# Machine-learning estimates (not simulated directly)

P63/mmc Ti2AlN(0001) on F-43m AlAs(110) / ML-r²SCAN+rVV10 with HSE06 band edges (remark: this method failed a lab check) / electron injection barrier: 0.54 eV
Im-3m Mo(100) on R-3m CuAlO2(01-12) / ML-r²SCAN+rVV10 with HSE06 band edges (remark: this method failed a lab check) / electron injection barrier: 1.46 eV
hexagonal VB2(10-11) on top of cubic In2O3(110) / ML-r²SCAN+rVV10 with HSE06 band edges (remark: this method failed a lab check) / electron injection barrier: -0.35 eV
cubic Nb3Sn(110) on top of antifluorite Na2O(111), fit 2 / ML-r²SCAN+rVV10 with HSE06 band edges (remark: this method failed a lab check) / electron injection barrier: 0.49 eV